Surrogate-model predictions

1. β-Ga2O3 in C2/m, single Ga vacancy directly beside interstitial Be: ML-HSE06 charge-neutral pair binding energy 8.58 eV
2. wurtzite GaN in P63mc, B on Ga's site next to B on Ga's site: ML-predicted HSE06 binding energy for B_Ga(0) + B_Ga(0) → B_Ga–B_Ga(0) -0.05 eV
3. m-HfO2, complex formed by a substitutional aluminum impurity at the hafnium site and vanadium at an interstitial site: surrogate HSE binding energy E_b for Al_{Hf} (q = -1) + vanadium_{i} (q = +2) -> (Al_{Hf}–vanadium_{i}) (q = +1) (> 0 is attractive) 1.43 eV
4. theta-Al2O3 in C2/m, complex of phosphorus at an aluminum site and a sodium atom at an interstitial site: estimated HSE06 energy lowering upon pairing, P_Al(+2) + Na_i(+1) → P_Al–Na_i(+3) -0.88 eV